# Predictions of a model fitted to DFT for materials that may not exist (not calculations)

Calculations on manganese in platinum at 550 K with ML-r2SCAN yield a free energy of segregation to grain boundaries of 0.09 eV.

With ML-r2SCAN+rVV10, we obtain for the arsenic–nickel anti-site defect pair in Ca6Ni2Zn3As6 (calcium nickel zinc arsenide) (P-62m) (charge: 0) an energy to exchange two nearby atoms of 2.39 eV.

With ML-r2SCAN+rVV10, we obtain for a film of Ag(110) on trigonal GeO2(10-10) (remark: this method failed a lab check) a work of separation of 1.65 J/m².

Calculations on ZnBeMo2N4 (zinc beryllium molybdenum nitride) (P3m1) with ML-HSE06 yield a predicted band gap of 1.05 eV.

With ML-r2SCAN, we obtain for NdTaO4 (Pbca) an electron effective mass of 1.34 m_e.

Calculations on the (101) face of Lu6Ag2Se3S9I4 (C2) (from the bulk band edges) with ML-r2SCAN yield an ionization potential of 5.77 eV.

Calculations on Ti3SiC2(10-12) on a rhombohedral InSe(0001) substrate with ML-r2SCAN+rVV10 with HSE06 band edges (remark: this method failed a lab check) yield an electron barrier of 0.51 eV.

Calculations on Se migration by the vacancy mechanism in BiSbSe3 (P2/m) (charge: -2, path: the easiest) with ML-r2SCAN+rVV10 on a learned potential's paths yield a migration barrier of 0.97 eV.